crystal  symmetry  system  method  remark  result
K₃Al₂As₃  Cmce, orthorhombic  -  ML-r2SCAN+rVV10  -  hole effective mass mp* 1.3 mₑ
junction between InAs₀.₅P₀.₃₁₂₅Sb₀.₁₈₇₅ and ZnTe grown on InSb(110)  -  -  ML-HSE06+SOC  this method failed a lab check  conduction band offset of ZnTe with respect to InAs₀.₅P₀.₃₁₂₅Sb₀.₁₈₇₅ 1.4 eV
Ce₂UTeS₈  Fmm2, orthorhombic  -  ML-HSE06  -  estimated band-gap energy 1.0 eV
TiC deposited on Si(110)  -  -  ML-r2SCAN with HSE06 band edges  this method failed a lab check  n-type Schottky barrier 0.4 eV
(100)-oriented nickel arsenate surface  P2₁/c, monoclinic  from the bulk band edges  ML-r2SCAN+U  -  IP 8.3 eV
hexagonal TaSi₂(0001) grown on trigonal MgO₂H₂(0001)  -  -  ML-r2SCAN+rVV10  this method failed a lab check  work of interfacial separation 0.5 J m⁻²
junction between AlAsP (P fraction 0.4375) and InAlAs (In fraction 0.125) grown on InP(001)  -  -  ML-HSE06+SOC  this method failed a lab check  conduction band offset of In₀.₁₂₅Al₀.₈₇₅As with respect to AlAs₀.₅₆₂₅P₀.₄₃₇₅ 0.3 eV
crystalline WYN₂/a-HfSiO₄ stack  -  -  ML-r2SCAN  a learned potential made the glass  unrelaxed work of adhesion 1.6 J m⁻²
(011̄)-oriented Ta₃Sb₅Se₂O₁₇ surface  P1, triclinic  -  ML-r2SCAN  -  surface formation energy 0.6 J m⁻²
Y15SnSi16  Cmm2  -  ML-r2SCAN  -  estimated band-gap energy 0.0 eV
cubic Rh(110) contact to cubic Cu₃NbS₄(110)  -  -  ML-r2SCAN+rVV10 with HSE06 band edges  this method failed a lab check  n-type Schottky barrier 1.2 eV
ML MoSi₂N₄ in contact with ZrN(100)  -  -  ML-r2SCAN+rVV10 with HSE06 band edges  this method failed a lab check  n-type Schottky barrier -0.1 eV
(001)-oriented magnesium aluminate surface  Pbcn, orthorhombic  -  ML-r2SCAN  -  IP 7.0 eV
junction between CaZrO₃ and K₀.₅Ag₀.₅Ta₀.₂₅Nb₀.₇₅O₃ grown on SrTiO₃(001)  -  -  an ML model of a dielectric-dependent hybrid+SOC  this method failed a lab check  conduction band offset of K₀.₅Ag₀.₅Ta₀.₂₅Nb₀.₇₅O₃ with respect to CaZrO₃ -2.7 eV
La₂Ir₃PtSb₄  P4̄m2, tetragonal  -  ML-r2SCAN  -  enthalpy of formation -0.8 eV/atom
Ca₉La₂Ti₁₂O₃₆  P3m1, trigonal  -  ML-r2SCAN  -  clamped-ion dielectric permittivity ε(∞) 5.4
(001)-oriented RaLa₂O₄ surface  Pnma, orthorhombic  -  ML-r2SCAN+rVV10  -  IP 4.5 eV
La₂BiCuS₅  Pnma, orthorhombic  -  ML-DD-r2SCANH with spin-orbit coupling  -  estimated band-gap energy 1.6 eV
YGa₆ deposited on diamond(111)  -  -  ML-r2SCAN with HSE06 band edges  this method failed a lab check  n-type Schottky barrier 4.3 eV
Zn3BeTe4  I-42m  Cr on Zn's site  ML-HSE06  further charges may be stable  (−1/0) defect level above the top of the valence band 1.3 eV
C2/c Ta2O5(110) on Fm-3m RbCl(100)  -  -  ML-r2SCAN+rVV10 with HSE06 band edges  -  valence band offset of Ta₂O₅ with respect to RbCl 0.8 eV
(100)-oriented Tl₂MoSe₄ surface  P2₁/c, monoclinic  -  ML-r2SCAN  -  IP 5.3 eV
boron nitride  P6₃/mmc, hexagonal  substitutional carbon impurity at the nitrogen site  ML-PBE0  further charges may be stable  (0/+1) defect level above the top of the valence band 0.4 eV
YScO2(O2)  Cm  (010) surface, from the bulk band edges  ML-HSE06  -  IP 5.7 eV
(110)-oriented ordered In₀.₅Al₀.₅P surface  P4̄m2, tetragonal  -  ML-r2SCAN+rVV10  -  IP 5.7 eV
K₄GeSe₄  P2₁, monoclinic  selenium on the potassium site, growth conditions giving the lowest defect formation energy  ML-r2SCAN+rVV10 with HSE06 band edges  further charges may be stable  formation energy with the Fermi level at midgap 1.2 eV
Te₀.₃₈Ge₀.₃₁Se₀.₃₁ glass  -  -  ML-r2SCAN with HSE06's shift  a learned potential made the glass; this method failed a lab check  estimated optical gap E_opt from Tauc extrapolation 0.8 eV
cadmium tin phosphide  Pna2₁, orthorhombic  tin on the phosphorus site  ML-DD-RSH-CAM  further charges may be stable  (−1/0) defect level above the top of the valence band 0.7 eV
Ti₃Si₂B₄  P6/mmm, hexagonal  -  ML-r2SCAN, from the Fermi surface  -  mean plasma energy ħω_p 4.2 eV
Ge₀.₄Te₀.₃₁Se₀.₂₉ glass  -  -  ML-r2SCAN with HSE06's shift  a learned potential made the glass; this method failed a lab check  estimated optical gap E_opt from Tauc extrapolation 0.7 eV
Hf₀.₅₂Nb₀.₃₄Y₀.₁₄Ox glass  -  -  ML-r2SCAN  a learned potential made the glass  total dielectric constant (electronic + ionic) 20
Ca5WSO11  Ia-3  -  ML-HSE06  -  clamped-ion dielectric permittivity ε(∞) 3.4